ML-DFT-HSE06 gives TaCa3Na2Ba3SbO12 (space group R-3c, rhombohedral) an electronic part of the relative permittivity (εel) of 3.48.
ML-DFT-HSE06 predicts that Be2P2O7 (beryllium diphosphate) (space group Pnma, orthorhombic) has an electronic part of the relative permittivity (εel) of 2.47.
ML-r2SCAN+U and HSE06 gives NiCrO4 (space group R-3) an electronic part of the relative permittivity (εel) of 4.37.
ML-DFT-r2SCAN gives Ca3O2Br2 (space group Pnma) an electronic part of the relative permittivity at the r²SCAN level of 3.34.